A fitted model's guesses

| Crystal | Space group | Theory | Hole mass [m_e] |
|---|---|---|---|
| HfAg₂Tl₂Te₄ | P4₂/mcm | ML-r2SCAN+rVV10 | 0.61 |
| KNa2SbCl6 | R3 | ML-r2SCAN+rVV10 | 13.1 |